crystal & symmetry & method & modulus of rigidity [GPa] \\
\hline
GdGa & Cmcm & ML-DFT-r2SCAN & 41.4 \\
Y$_{5}$Si$_{3}$N & C2/m & ML-DFT-r2SCAN & 53 \\